formula, space group, system, functional, remark, result
tetragonal palladium sulfide (110)/rhombohedral Sb₂Te₂Se(0001) heterojunction, -, -, ML-r2SCAN+rVV10 with HSE06 band edges, -, valence offset (film less substrate) -0.91 eV
Ca2Ni9Zn8, R-3m, -, ML-r²SCAN, -, estimated band gap 0.00 eV
face-centered cubic elemental silver, -, ruthenium dissolved at low concentration, ML-r²SCAN, -, heat of solution from its element 2.03 eV
cubic aluminum arsenide (110)/rhombohedral Ge₄As₂Te₇(0001) heterojunction, -, -, ML-r2SCAN+rVV10 with HSE06 band edges, -, valence offset (film less substrate) -0.78 eV
amorphous B₀.₅₄Ca₀.₄₆O₁.₂₇, -, -, ML-r2SCAN+rVV10, a learned potential made the glass, density 2.69 g/cm³
amorphous Pt₁₁Sb₂₀Se₆₉, -, -, ML-r2SCAN+rVV10, a learned potential made the glass, Young's modulus 20.5 GPa
gold diantimonide/β-Ga₂O₃(001) Schottky junction, -, -, ML-r2SCAN with HSE06 band edges, this method failed a lab check, electron barrier 1.02 eV
ruthenium aluminide (110)/1L-WSi₂N₄ junction, -, -, ML-r2SCAN+rVV10 with HSE06 band edges, this method failed a lab check, electron barrier 1.25 eV